Surrogate-model predictions

According to ML-predicted r2SCAN+rVV10, P4/nmm LaOF(001) on I-42m Cu2HgSiTe4(001) has a work of separation (WoS) of 0.48 J/m². According to ML-predicted r2SCAN+rVV10, a NiSi₂(110)/Nb₃B₂(100) stack has a work of separation (WoS) of 3.63 J/m². At the ML-predicted r2SCAN+rVV10 level, Fm-3m Ir2P(100) on P21/c Ba2TiO4(001) (remark: this method failed a lab check: work of separation) shows a work of separation (WoS) of 1.18 J/m². At the ML-predicted r2SCAN+rVV10 level, a TmMg(100)/ScB₂(112̄0) stack shows a work of separation (WoS) of 3.22 J/m². At the ML-predicted r2SCAN+rVV10 level, a Li₂Te(111)/CaMg₂Sb₂(0001) stack shows a work of separation (WoS) of 0.93 J/m². According to ML-predicted r2SCAN+rVV10, a Pd₄Se(001)/BeSe(100) stack (remark: this method failed a lab check: work of separation) has a work of separation (WoS) of 2.14 J/m². According to ML-predicted r2SCAN+rVV10, a SrAg₅(0001)/NdB₆(111) stack has a work of separation (WoS) of 1.63 J/m². According to ML-predicted r2SCAN+rVV10, a Zr₉S₂(001)/rock-salt NbN(100) stack has a work of separation (WoS) of 3.53 J/m². According to ML-predicted r2SCAN+rVV10, the Al₃Sc(111)/HfSi₂(111) interface (remark: this method has passed no lab check, and failed one on pairs that react) has an interfacial cleavage energy of 2.34 J/m². According to ML-predicted r2SCAN+rVV10, a Pd₂B(101)/Au(111) stack has a work of separation (WoS) of 2.59 J/m². At the ML-predicted r2SCAN+rVV10 level, a Ta₂C(011̄1)/Ti₅Te₄(110) stack shows a work of separation (WoS) of 1.73 J/m². According to ML-predicted r2SCAN+rVV10, a TiAl₃(001)/Re(101̄0) stack has a work of separation (WoS) of 4.78 J/m². According to ML-predicted r2SCAN+rVV10, a Cu₃Sn(100)/Zn₂PN₃(100) stack (remark: this method failed a lab check: work of separation) has a work of separation (WoS) of 1.36 J/m². According to ML-predicted r2SCAN+rVV10, Al3Sc(111) on Si-ended W5Si3(110) (W5Si3 structure) (remark: this method has passed no lab check, and failed one on pairs that react) has an interfacial cleavage energy of 2.39 J/m². According to ML-predicted r2SCAN+rVV10, a PdCoO₂(011̄5)/Mg₂PN₃(100) stack (remark: this method failed a lab check: work of separation) has a work of separation (WoS) of 1.43 J/m². At the ML-predicted r2SCAN+rVV10 level, Pm-3m KZnF3(100) on Pm-3m UO3(100) shows a work of separation (WoS) of 0.99 J/m². According to ML-predicted r2SCAN+rVV10, a Ba₂CaWO₆(101)/hexagonal BN(0001) stack has a work of separation (WoS) of 0.39 J/m². At the ML-predicted r2SCAN+rVV10 level, a MoSi₂(110)/InS(010) stack (remark: this method failed a lab check: work of separation) shows a work of separation (WoS) of 1.56 J/m². At the ML-predicted r2SCAN+rVV10 level, P6/mmm VB2(10-11) on Fm-3m TaN(100) shows a work of separation (WoS) of 2.98 J/m². At the ML-predicted r2SCAN+rVV10 level, a TaB(010)/Co₂AlSi₂(0001) stack shows a work of separation (WoS) of 4.81 J/m². At the ML-predicted r2SCAN+rVV10 level, a Nb₅N₆(0001)/PdHg(110) stack shows a work of separation (WoS) of 2.42 J/m². According to ML-predicted r2SCAN+rVV10, a HfPdSn(110)/NiO(100) stack has a work of separation (WoS) of 1.35 J/m². At the ML-predicted r2SCAN+rVV10 level, an Ag₃AsS₄(010)/Mg₂Si(111) stack shows a work of separation (WoS) of 1.2 J/m². At the ML-predicted r2SCAN+rVV10 level, a HoMg(110)/ScNi₂(100) stack shows a work of separation (WoS) of 2.98 J/m².